Estimated by a model fitted to DFT

estimated HSE06 predicts that the first-neighbour pair formed by Hf substituting for Zn and a single Mn atom replacing In in crystalline InGaZnO4, with Ga and Zn ordered in rows has a binding energy with the Fermi level at mid-gap of 0.18 eV. estimated HSE06 gives the first-neighbour pair formed by F substituting for O and the S-on-O substitution in anatase (TiO2) a binding energy (positive if they attract) (F_O(+1) + S_O(+7) → F_O–S_O(+8)) of -0.6 eV.